Estimates, from a fitted model

For each compound: ML-estimated low-frequency dielectric constant; ML-estimated average atomic volume [Å³ per atom]; ML-estimated heat of formation [eV per atom]; ML-estimated bulk modulus [gigapascals]
SrZr0.99Cr0.01O3 | 35.1, 13.70, -3.7, 160
MgSnAs<sub>2</sub> | 12.1, 27.1, -0.37, 54
Na3InAg2O4 | 9.4, 15.38, -1.3, 61
Sr<sub>0.94</sub>Mn<sub>1.25</sub>Te<sub>0.75</sub>O<sub>6</sub> | 11.9, 13.10, -2.1, 100
Gd2TiCoO6 | 25.0, 11.74, -3.2, 170
Sr<sub>2</sub>Ce<sub>0.018</sub>LuNb<sub>0.92</sub>Sb<sub>0.08</sub>O<sub>6.04</sub> | 26.6, 13.77, -3.4, 150
KSrAsO4 | 9.8, 15.42, -2.4, 57
Cs<sub>2</sub>MgSi<sub>5</sub>O<sub>12</sub> | 6.4, 15.07, -3.0, 62
V2WO7 | 22.5, 12.80, -2.3, 80
Ba0.77Sr0.23MnO3 | 32.3, 12.92, -2.6, 110
Ba<sub>2</sub>FeTe<sub>2</sub>S<sub>7</sub> (P-42<sub>1</sub>m, No. 113) | 13.4, 26.5, -1.0, 33
MnHfS<sub>3</sub> | 19.7, 20.5, -1.5, 57
MgZrV<sub>2</sub>Ga<sub>2</sub>O<sub>11</sub> | 10.6, 12.72, -2.7, 110
Sr<sub>2</sub>BeSi<sub>2</sub>O<sub>7</sub> | 7.9, 12.78, -3.4, 120
Na2Mg2W3O12 | 7.9, 13.11, -2.4, 67
Na<sub>0.95</sub>K<sub>0.05</sub>F | 5.2, 12.86, -3.0, 46